{"compound": "SrSnAs", "space_group": "P4/nmm", "method": "ML-r2SCAN+rVV10", "D(E_F) with spin-orbit interaction [per eV per atom]": 0.289}
{"compound": "CdxMg1−xSe (x = 0.5)/GaAs1−xSbx (x = 0.5625) heterostructure, (001) orientation, at the in-plane lattice constant of InP", "method": "ML-HSE06+SOC", "predicted E_g(second layer) [eV]": 0.70}
{"compound": "tetragonal Sr3Mg4", "space_group": "I4/mmm, No. 139", "method": "ML-r²SCAN", "σ_abs/V for a small spherical nanoparticle in water at λ = 400–700 nm [μm²/μm³]": 29.5}
{"compound": "tetragonal Y5Rh4Sn10", "space_group": "P4/mbm, No. 127", "method": "ML-r²SCAN", "electronic density of states at the Fermi level N(E_F) [per eV per atom]": 0.434}